ML estimates for known or invented materials (not calculations)

Crystal & Symmetry & Case & Functional & Remark & Result \\
\hline
bilayer Y2AsTe2 & - & - & ML-r2SCAN+rVV10 & this method failed a lab check & work of separation 0.323 J/m² \\
PbTiO3/LaAl0.75Sc0.25O3 on Ba0.5Sr0.5TiO3(001) & - & - & an ML model of a dielectric-dependent hybrid + spin-orbit coupling & this method failed a lab check & electron barrier from the first layer into the second 2.51 eV \\
Ge0.9375Si0.0625/Ge0.03125Si0.96875 interface grown on Si0.34375Ge0.625Sn0.03125(001) & - & - & ML-HSE06 + spin-orbit coupling & this method failed a lab check & hole barrier from the first layer into the second 0.56 eV \\
Ti8C5(01-12) on K2UO4(001) & - & - & ML-r2SCAN+rVV10 with HSE06 band edges & this method failed a lab check & electron barrier 0.52 eV \\
Sr(SCN)Cl & Pnma & - & ML-r2SCAN meta-GGA & - & predicted band gap 4.66 eV \\
Ti(0001) on HfSiO4(101) (zircon structure) & - & - & ML-r2SCAN+rVV10 & this method failed a lab check & work of separation 2.33 J/m² \\
HgCd2O3 & R-3m & La on Hg's site & ML-HSE06 hybrid DFT & further charges may be stable & transition level above valence band (+1/0) 1.24 eV \\
Nd3Cu4Ga4 & Immm & - & ML-r2SCAN meta-GGA & - & phonon-limited resistivity at 300 K 51 μΩ cm \\
ScSb/Ge(100) Schottky junction & - & - & ML-r2SCAN meta-GGA & - & interface energy 0.61 J/m² \\
SrOsF6 & R-3 & - & ML-r2SCAN meta-GGA & - & hole mass 23.1 m_e \\
SrSeO4 & Cmce & - & ML-r2SCAN meta-GGA & - & hole mass 4.6 m_e \\
Rb2LiYbCl6 & Fm-3m & - & ML-HSE06 hybrid DFT & - & predicted band gap 3.49 eV \\
Ti19GeS36 & P-3m1 & - & ML-HSE06 hybrid DFT & - & predicted band gap 0.00 eV \\
GaN/In0.0625Al0.3125Ga0.625N interface grown on ZnO(10−10) & - & - & ML-HSE06 + spin-orbit coupling & this method failed a lab check & hole barrier from the first layer into the second 0.13 eV \\
Ta12Re2Mo5C22 & P1 & - & ML-r2SCAN meta-GGA & - & shear modulus 217 GPa \\
Ir3GaGe2 & P-3m1 & - & ML-r2SCAN meta-GGA & - & bulk modulus 210 GPa \\
YICl2 & C2/m & - & ML-r2SCAN+rVV10 & - & bulk modulus 12.2 GPa \\
amorphous Nb0.7In0.3O2.2 on 4H-SiC & - & - & ML-r2SCAN with hybrid band edges & a learned potential made the glass; this method failed a lab check & electron barrier -0.30 eV \\
SrGa2Te4 & I4/m & - & ML-r2SCAN+rVV10 & - & electron effective mass 0.270 electron masses \\
C4H8AgNO4S2 & P2_1/c & - & ML-r2SCAN+rVV10 & - & predicted band gap 3.04 eV \\
RaSi7P10 & I4_1/a & - & ML-r2SCAN+rVV10 & without LO-TO splitting & highest zone-center phonon 545 cm⁻¹ \\
In0.4375Ga0.5625As/In0.25Ga0.75As0.75Sb0.25 on In0.75Al0.25As(001) & - & - & ML-HSE06 + spin-orbit coupling & this method failed a lab check & electron barrier from the first layer into the second 0.13 eV \\
Cu9SbAs2S12 & I-42m & (001) facet & ML-r2SCAN meta-GGA & - & surface energy 0.38 J/m² \\
glassy Al0.9Ti0.1O0.997N0.369 & - & - & ML-HSE06 hybrid DFT & a learned potential made the glass & predicted gap with tail states 3.46 eV \\
Y5Zr2 & C2/c & (11-1) facet & ML-r2SCAN meta-GGA & - & surface energy 1.19 J/m² \\
crystalline Pt3W/amorphous HfSiO4 stack & - & - & ML-r2SCAN meta-GGA & a learned potential made the glass; this method failed a lab check & effective work function 5.19 eV \\
YTe & P6_3/mmc & - & ML-r2SCAN meta-GGA & - & mean linear thermal expansion at 300 K 12.3 ppm/K \\
BaMnIrO6 & P-31c & - & ML-r2SCAN meta-GGA & - & bulk modulus 105 GPa \\
PbF2(111)/CaTiSiO5(100) & - & - & ML-r2SCAN+rVV10 & this method failed a lab check & work of separation 0.97 J/m² \\
VTc(110)/Cu(111), fit 3 & - & - & ML-r2SCAN+rVV10 & this method failed a lab check & work of separation 4.14 J/m² \\
a-Ni48W35B17 (at.%) & - & - & ML-r2SCAN meta-GGA & a learned potential made the glass & formation energy 0.07 eV/atom \\
Zr10Sn7 & P-1 & - & ML-r2SCAN meta-GGA & - & bulk modulus 111 GPa \\